Estimated by a model fitted to DFT

Crystal & Method & Remark & Result \\
\hline
F-43m InSb(110) on I41/a HfGeO4(112) & estimated r2SCAN+rVV10 & - & work of separation per unit area 0.7 J/m^2 \\
Ca(100) with an YB12(111) overlayer & estimated r2SCAN+rVV10 & - & work of separation per unit area 3 J/m^2 \\
Rh(111) with a HfMo2(111) overlayer & estimated r2SCAN+rVV10 & - & work of separation per unit area 6 J/m^2 \\
R-3m Ti8C5(01-12) on F-43m CdS(100) & estimated r2SCAN+rVV10 & this method failed a lab check: work of separation & work of separation per unit area 2.6 J/m^2 \\
body-centered cubic W(100) with a TiO(20-1) overlayer & estimated r2SCAN+rVV10 & - & work of separation per unit area 3.2 J/m^2 \\
CuZn(110) on Ti-ended Ti2SnC(0001) (211 MAX structure) & estimated r2SCAN+rVV10 & this method has passed no lab check, and failed one on pairs that react & interface separation energy 3.8 J/m^2 \\
BaZnOS(110) with a Bi(0001) overlayer & estimated r2SCAN+rVV10 & this method failed a lab check: work of separation & work of separation per unit area 0.5 J/m^2 \\
AlGaN2(010) [wurtzite (10-10)] with a Cu2CdSiTe4(103) overlayer & estimated r2SCAN+rVV10 & - & work of separation per unit area 0.8 J/m^2 \\
K2PdCl6(100) with a Pt2Te3(0001) overlayer & estimated r2SCAN+rVV10 & this method failed a lab check: work of separation & work of separation per unit area 0.2 J/m^2 \\
P4/mbm Hf3Ge2(110) on I4/mcm Nb5Si3(100) & estimated r2SCAN+rVV10 & - & work of separation per unit area 3.8 J/m^2 \\
Zn(0001)/TaSi2(0001) interface & estimated r2SCAN+rVV10 & this method has passed no lab check, and failed one on pairs that react & interface separation energy 2.2 J/m^2 \\
Nb4AlC3(0001) with a Ti(0001) overlayer & estimated r2SCAN+rVV10 & - & work of separation per unit area 4.6 J/m^2 \\
Ag2BaGeS4(001) with a tetragonal MoO2(001) overlayer & estimated r2SCAN+rVV10 & this method failed a lab check: work of separation & work of separation per unit area 0.9 J/m^2 \\
Fm-3m Co2FeAl(100) on P43212 ZnP2(001) & estimated r2SCAN+rVV10 & this method failed a lab check: work of separation & work of separation per unit area 2.5 J/m^2 \\
Fm-3m VH2(110) on Cmme Pb2OClF(010) & estimated r2SCAN+rVV10 & this method failed a lab check: work of separation & work of separation per unit area 0.6 J/m^2 \\
NbRuSb(110) with a CuAl2(110) overlayer & estimated r2SCAN+rVV10 & this method failed a lab check: work of separation & work of separation per unit area 2.7 J/m^2 \\
Nd(0001) with a Pt3Te4(0001) overlayer & estimated r2SCAN+rVV10 & - & work of separation per unit area 2 J/m^2 \\
trigonal La2O3(0001) with a MgAg(110) overlayer & estimated r2SCAN+rVV10 & this method failed a lab check: work of separation & work of separation per unit area 1 J/m^2 \\
YRh2(111) with a Ti(0001) overlayer & estimated r2SCAN+rVV10 & - & work of separation per unit area 3.8 J/m^2 \\
CoCr2O4(100) with a Ba2ZrO4(001) overlayer & estimated r2SCAN+rVV10 & - & work of separation per unit area 1.7 J/m^2 \\
CaIn2P2(0001) with a Ta3B2(111) overlayer & estimated r2SCAN+rVV10 & this method failed a lab check: work of separation & work of separation per unit area 2.7 J/m^2 \\
YZn(111) with a Sb(0001) overlayer & estimated r2SCAN+rVV10 & - & work of separation per unit area 2.1 J/m^2 \\
SrF2(111) with a tetragonal MoO2(100) overlayer & estimated r2SCAN+rVV10 & this method failed a lab check: work of separation & work of separation per unit area 0.5 J/m^2 \\
Rh(111) with a TiW(100) [bcc (100)] overlayer & estimated r2SCAN+rVV10 & - & work of separation per unit area 5.4 J/m^2 \\